* Pd(N) alloy at 650 K: ML-r2SCAN grain boundary segregation free energy -0.35 eV
* Pt(Be) alloy at 750 K: ML-r2SCAN grain boundary segregation free energy -0.37 eV
* Ti(Cd) alloy at 800 K: ML-r2SCAN grain boundary segregation free energy -0.25 eV
* Cu(Mg) alloy at 600 K: ML-r2SCAN grain boundary segregation free energy -0.46 eV
* Pd(Al) alloy at 550 K: ML-r2SCAN grain boundary segregation free energy -0.17 eV
* Mg in W at 600 K: ML-r2SCAN grain boundary segregation free energy -0.77 eV
* Pt(Ca) alloy at 600 K: ML-r2SCAN grain boundary segregation free energy -0.81 eV
* Ti(F) alloy at 750 K: ML-r2SCAN grain boundary segregation free energy -0.16 eV